Within ML-HSE06 with spin–orbit coupling, the GaAs/In<sub>0.125</sub>Al<sub>0.0625</sub>Ga<sub>0.8125</sub>As<sub>0.1875</sub>P<sub>0.8125</sub> interface, (001) orientation, at the in-plane lattice constant of GaAs (remark: this method failed a lab check) is found to have a band offset CBM(In<sub>0.125</sub>Al<sub>0.0625</sub>Ga<sub>0.8125</sub>As<sub>0.1875</sub>P<sub>0.8125</sub>) − CBM(GaAs) of 0.2 eV.

the In<sub>0.8125</sub>Al<sub>0.125</sub>Ga<sub>0.0625</sub>As/In<sub>x</sub>Al<sub>1−x</sub>Sb (x = 0.25) interface, (110) orientation, at the in-plane lattice constant of InP was studied in ML-HSE06 with spin–orbit coupling (remark: this method failed a lab check), where its band offset CBM(In<sub>0.25</sub>Al<sub>0.75</sub>Sb) − CBM(In<sub>0.8125</sub>Al<sub>0.125</sub>Ga<sub>0.0625</sub>As) equals 0.7 eV.

the Al<sub>x</sub>Ga<sub>1−x</sub>As (x = 0.625)/Al<sub>x</sub>Ga<sub>1−x</sub>As (x = 0.0625) interface, (001) orientation, at the in-plane lattice constant of GaAs was studied in ML-HSE06 with spin–orbit coupling (remark: this method failed a lab check), where its band offset CBM(Al<sub>0.0625</sub>Ga<sub>0.9375</sub>As) − CBM(Al<sub>0.625</sub>Ga<sub>0.375</sub>As) equals -0.3 eV.

In0.5Ga0.5P/In0.5625Al0.4375P on GaAs(001) was studied in ML-HSE06 with spin–orbit coupling (remark: this method failed a lab check), where its band offset CBM(In<sub>0.5625</sub>Al<sub>0.4375</sub>P) − CBM(In<sub>0.5</sub>Ga<sub>0.5</sub>P) equals 0.0 eV.

Within ML-HSE06 with spin–orbit coupling, Ge/Mn0.1875Ge0.8125 on GaAs(110) (remark: this method failed a lab check) is found to have a band offset CBM(Mn<sub>0.1875</sub>Ge<sub>0.8125</sub>) − CBM(Ge) of 0.0 eV.

Within ML-HSE06 with spin–orbit coupling, the In<sub>x</sub>Al<sub>1−x</sub>As (x = 0.25)/In<sub>0.25</sub>Al<sub>0.75</sub>As<sub>0.375</sub>P<sub>0.625</sub> interface, (001) orientation, at the in-plane lattice constant of GaAs (remark: this method failed a lab check) is found to have a band offset CBM(In<sub>0.25</sub>Al<sub>0.75</sub>As<sub>0.375</sub>P<sub>0.625</sub>) − CBM(In<sub>0.25</sub>Al<sub>0.75</sub>As) of -0.1 eV.

the In<sub>x</sub>Al<sub>1−x</sub>N (x = 0.1875)/In<sub>0.1875</sub>Al<sub>0.1875</sub>Ga<sub>0.625</sub>N interface, (0001) orientation, at the in-plane lattice constant of GaN was studied in ML-HSE06 with spin–orbit coupling (remark: this method failed a lab check), where its band offset CBM(In<sub>0.1875</sub>Al<sub>0.1875</sub>Ga<sub>0.625</sub>N) − CBM(In<sub>0.1875</sub>Al<sub>0.8125</sub>N) equals -0.6 eV.

Within ML-HSE06 with spin–orbit coupling, Zn0.625Cd0.375S/In0.3125Ga0.6875As0.625P0.375 on GaP0.375Sb0.625(001) (remark: this method failed a lab check) is found to have a band offset CBM(In<sub>0.3125</sub>Ga<sub>0.6875</sub>As<sub>0.625</sub>P<sub>0.375</sub>) − CBM(Zn<sub>0.625</sub>Cd<sub>0.375</sub>S) of -0.1 eV.